# Learned estimates of DFT results (not simulated directly)

We ran ML-r2SCAN+U on Li2MnF4 (Pmmn) (remark: without LO-TO splitting) and found that its highest optical phonon frequency at Γ is 509 1/cm.
We ran ML-r²SCAN on FrKOsF6 (P-42m) and found that its ΔEf is -2.47 eV atom⁻¹.
When Ba2CaC6O6N6 (P42/mmc) is calculated with ML-r²SCAN, the bulk modulus B is 65 GPa.
When Ra6NaTa6Ti10AgO42 (P212121) is calculated with ML-r²SCAN, the hole effective mass is 14.3 m_0.
We ran ML-PBEsol with spin–orbit coupling on CrNi6Sb (Fm-3m) and found that its electron-phonon resistivity at 300 K is 45.2 μΩ·cm.
We ran ML-r²SCAN on Y2CdSi2O7 (Cc) (at 300 kelvin) and found that its κ_lat without phonon-isotope scattering is 2.13 W/(m·K).
We ran ML-r2SCAN+rVV10 on SbC2NO (P212121) and found that its me* is 1.67 m_0.
When Ge8S7Se (R3m) is calculated with ML-r2SCAN+rVV10, the ΔEf is -0.24 eV atom⁻¹.